Estimated by a model fitted to DFT

1. film of HoMg(100) on KDyS2(10-11): ML-predicted r²SCAN+rVV10 (remark: this method failed a lab check: work of separation) W_sep 0.99 J m-2
2. LaScO3(001) (orthorhombic perovskite type)/Os(0001) interface: ML-predicted r²SCAN+rVV10 (remark: this method failed a lab check: a work of adhesion's change between two substrates) W_sep 1.65 J m-2